Machine-learning estimates, not calculations

We ran estimated r²SCAN+rVV10 on a hexagonal Sm(0001)/TiSi2(021) (Cmcm) junction and found that its work of separation is 3.01 J/m².
We ran estimated r²SCAN+rVV10 on P212121 GeF2(100) on P42/mmc PtS(112) and found that its work of separation is 1 J/m².